Estimates, from a fitted model

Columns: ML-estimated average atomic volume [Å³ per atom]; ML-estimated Debye characteristic temperature [K]; ML-estimated heat of formation [eV/atom]
BaGd12Ni6 (No. 204) 26.2 179 -0.24
TbP2H3O8 10.96 413 -2.42
InP2H18C6Br3 12.70 204 -0.19
Tl1.8Cs0.2TeI6 41.2 102 -0.40
C7H3SbNO5 11.92 254 -0.42
MgZnCu2 13.89 308 -0.12
Sr3Mo2N6 16.29 361 -0.88
K2Cd2W3O12 16.23 250 -2.10